orthorhombic TlZnSnBr₅ (space group No. 59)
functional: ML-r2SCAN+rVV10
estimated bandgap energy: 3.06 eV

trigonal MgMn₄Al₂Te₆O₂₂ (space group No. 143)
functional: ML-DFT-r2SCAN
estimated bandgap energy: 1.81 eV